Learned estimates of DFT results for real and hypothetical materials (not calculations).

compound; space group; system; theory; remark; result
Mn11Ge8 (manganese germanide); Pnma, No. 62; -; ML-r2SCAN meta-GGA; -; plasma frequency 2.04 eV
junction between In0.25Al0.75As0.8125P0.1875 and Ga0.75Al0.25As, pseudomorphic on CdS(110); -; -; ML-HSE06 with spin–orbit coupling; this method failed a lab check; hole barrier from the first layer into the second -0.37 eV
Nb2Ni3S8 (niobium nickel sulfide); Pbam, No. 55; vacancy on the nickel sublattice; ML-HSE06 hybrid DFT; further charges may be stable; transition level above valence band (0/-1) 0.58 eV
amorphous Ti1S1.71N0.19 on InGaAs2; -; -; ML-r2SCAN with hybrid band edges; "a learned potential made the glass; this method failed a lab check"; electron barrier 1.30 eV
Ag(111)/Nb2GaC(0001), lattice match 2; -; -; ML-r2SCAN+rVV10; this method failed a lab check; work of separation 3.35 J/m²
single-layer WS2 in contact with Ag(110); -; -; ML-r2SCAN+rVV10 with HSE06 band edges; this method failed a lab check; electron barrier 0.39 eV
Pt(001) coating on Bi2O3(−101); -; -; ML-r2SCAN+rVV10; this method failed a lab check; work of separation 1.28 J/m²
Pd(001) coating on ZrSiO4(101); -; -; ML-r2SCAN+rVV10; this method failed a lab check; work of separation 1.46 J/m²